Values estimated by a neural network

Mn$_{\mathrm{Te}}$ in trigonal Ba$_{2}$CaTe$_{3}$ (P$\bar{3}$m1) was studied in ML-DFT-HSE06 (remark: further charges may be stable), where its (+/0) charge transition level below the CBM equals 1.2 eV.
Within ML-DFT-r2SCAN, orthorhombic Ba$_{9}$LaNi$_{5}$O$_{20}$ (Imm2) is found to have a saturation magnetization of 0.04 T.
Within ML-DFT-r2SCAN, tetragonal Ca$_{2}$MgCu$_{3}$Ge$_{4}$ (P$\bar{4}$m2) is found to have a longitudinal acoustic velocity of 4.8 km s⁻¹.
monoclinic Fe$_{2}$Rh$_{3}$Cu$_{2}$ (C2/m) was studied in ML-DFT-r2SCAN, where its minimum plasma frequency equals 3.1 eV.
Within ML-DFT-r2SCAN, tetragonal ScMnZn$_{4}$Cu$_{8}$C$_{2}$ (P4/mmm) is found to have an interband imaginary permittivity ε″ at 3 eV of 11.
Cu2Ge2O5 (Pna21) was studied in ML-DFT-r2SCAN, where its predicted minimum vertical gap between the valence and conduction bands equals 1.0 eV.
Within ML-DFT-r2SCAN, monoclinic Sr$_{3}$Co$_{4}$In$_{2}$ (C2/m) is found to have a lowest-energy plasmon of 11 eV.
Within ML-DFT-r2SCAN, tetragonal MoNi$_{4}$Pt$_{5}$ (P4/mmm) is found to have a magnetic moment of 0.13 Bohr magnetons per atom.